Machine-learning estimates, not calculations

Crystal	Method	Remark	Work of separation [J/m²]
KBr(110) [Fm-3m]/BeO(11-20) [P63mc] interface	ML-estimated r²SCAN+rVV10	-	0.4
Pmmn Ag3Sn(100) on Pm-3m ErMg(111)	ML-estimated r²SCAN+rVV10	-	2.3
NaScO2(10-14) [R-3m]/MgO(100) [Fm-3m] interface	ML-estimated r²SCAN+rVV10	-	0.7
LaPb3(110) [Pm-3m]/PtSb(10-10) [P63/mmc] interface	ML-estimated r²SCAN+rVV10	-	1.3
Pa-3 PdAs2(110) on I-42d AgInSe2(110)	ML-estimated r²SCAN+rVV10	this method failed a lab check: work of separation	1
Th(100) [Fm-3m]/SrCuAs(0001) [P63/mmc] interface	ML-estimated r²SCAN+rVV10	this method failed a lab check: work of separation	1.1
Ir(111) on a BaSO4(100) substrate	ML-estimated r²SCAN+rVV10	this method failed a lab check: a work of adhesion's change between two substrates	0.6
BAs(110) [F-43m]/AlTaO4(010) [Pbcn] interface	ML-estimated r²SCAN+rVV10	-	0.5
TaO2(100) [P42/mnm]/SiO2(001) [I-42d] interface	ML-estimated r²SCAN+rVV10	this method failed a lab check: work of separation	2.2
PtCoO2(01-12) [R-3m]/Cr2AlC(10-10) [P63/mmc] interface	ML-estimated r²SCAN+rVV10	-	2.5
I4/m Ga2Te5(101) on P-3m1 La2O2S(01-11)	ML-estimated r²SCAN+rVV10	-	0.4
La2O2S(01-11) [P-3m1]/Cs2PtC2(10-10) [P-3m1] interface	ML-estimated r²SCAN+rVV10	-	0.3